Machine-learning estimates, not calculations

ML-predicted r²SCAN+rVV10 gives Zr(0001) on B-ended Ta2B(001) (CuAl2 structure) (remark: this method has passed no lab check, and failed one on pairs that react) a work of separation of 4.6 J m-2. ML-predicted r²SCAN+rVV10 predicts that MoSi2(101) [I4/mmm]/TaRu(111) [P4/mmm] has a work of separation of 4.5 J m-2. ML-predicted r²SCAN+rVV10 predicts that Fm-3m ScB12(110) on Pm-3m TmMg(110) has a work of separation of 4.07 J m-2. ML-predicted r²SCAN+rVV10 predicts that TaP(001) [I41md]/Cu2HgSiTe4(110) [I-42m] (remark: this method failed a lab check: work of separation) has a work of separation of 2.54 J m-2. ML-predicted r²SCAN+rVV10 gives LaZn(110) [Pm-3m]/TbAs(100) [Fm-3m] a work of separation of 1.7 J m-2. ML-predicted r²SCAN+rVV10 predicts that AuZn(111) [Pm-3m]/Pd3S(001) [Cmcm] has a work of separation of 2.85 J m-2. ML-predicted r²SCAN+rVV10 gives NbN(100) [Fm-3m]/Ga4GeO8(20-1) [C2/m] (remark: this method failed a lab check: work of separation) a work of separation of 1.16 J m-2. ML-predicted r²SCAN+rVV10 gives LaRh(001) [Cmcm]/Fe4N(100) [Pm-3m] a work of separation of 2.99 J m-2. ML-predicted r²SCAN+rVV10 gives the NiAl(110)/InTaO4(010) (wolframite structure) interface (remark: this method failed a lab check: a work of adhesion's change between two substrates) a work of separation of 1.86 J m-2. ML-predicted r²SCAN+rVV10 gives TaC(100) [Fm-3m]/Bi2OS2(001) [P4/nmm] (remark: this method failed a lab check: work of separation) a work of separation of 0.74 J m-2. ML-predicted r²SCAN+rVV10 gives Tc(10-11) [P63/mmc]/HgCdO2(11-1) [C2/m] (remark: this method failed a lab check: work of separation) a work of separation of 2.88 J m-2. ML-predicted r²SCAN+rVV10 gives MgPd(110) [Pm-3m]/NbN(10-10) [P-6m2] a work of separation of 1.93 J m-2. ML-predicted r²SCAN+rVV10 gives P6/mmm LaGa2(10-12) on I4/mcm KInTe2(110) (remark: this method failed a lab check: work of separation) a work of separation of 1.23 J m-2. ML-predicted r²SCAN+rVV10 gives R-3m SmSI(0001) on R-3m BaSiF6(11-20) a work of separation of 0.24 J m-2. ML-predicted r²SCAN+rVV10 predicts that P63/mmc Co(0001) on P6/mmm LaZn5(0001) has a work of separation of 3.25 J m-2. ML-predicted r²SCAN+rVV10 predicts that Ba4Sb2O(001) [I4/mmm]/TbN(100) [Fm-3m] has a work of separation of 0.5 J m-2. ML-predicted r²SCAN+rVV10 gives Hf5Ge3(10-10) [P63/mcm]/KH(110) [Fm-3m] (remark: this method failed a lab check: work of separation) a work of separation of 1.31 J m-2. ML-predicted r²SCAN+rVV10 predicts that AgCl(100) [Fm-3m]/CaHCl(001) [P4/nmm] has a work of separation of 0.56 J m-2. ML-predicted r²SCAN+rVV10 gives Pm-3m ScAl3(111) on R-3 NaBiO3(0001) (remark: this method failed a lab check: work of separation) a work of separation of 6.24 J m-2. ML-predicted r²SCAN+rVV10 gives GeO2(100) [P42/mnm]/SrS2(112) [I4/mcm] a work of separation of 0.82 J m-2. ML-predicted r²SCAN+rVV10 gives Pm-3m Pd3Sn(111) on Pnma LaRhO3(110) (remark: this method failed a lab check: work of separation) a work of separation of 1.86 J m-2. ML-predicted r²SCAN+rVV10 predicts that I4/mcm Ni2B(101) on R-3c AlF3(10-11) (remark: this method failed a lab check: work of separation) has a work of separation of 0.6 J m-2. ML-predicted r²SCAN+rVV10 predicts that YH2(111) [Fm-3m]/CoSi2(111) [Fm-3m] has a work of separation of 2.75 J m-2. ML-predicted r²SCAN+rVV10 gives Fm-3m Ag(110) on Fdd2 Y3Ge5(010) a work of separation of 1.68 J m-2.